Machine-learning estimates, not calculations

{"compound": "diamond-cubic germanium", "space_group": "Fd-3m", "system": "migration of the Mn interstitial, q=+2", "method": "ML-predicted HSE06", "migration barrier [eV]": 0.51}
{"compound": "polar orthorhombic hafnium(IV) oxide", "space_group": "Pca21", "system": "diffusion of the Br_O-v_O complex, q=+1", "method": "ML-r2SCAN", "migration barrier [eV]": 2.82}
{"compound": "ZnSe", "space_group": "F-43m", "system": "Ge migration by the interstitial mechanism, zinc-blende, charge 0", "method": "ML-predicted r2SCAN", "migration barrier [eV]": 0.59}
{"compound": "ZrO2", "space_group": "P42/nmc", "system": "Pt migration by the interstitial mechanism, tetragonal, charge +2", "method": "surrogate HSE06", "migration barrier [eV]": 2.28}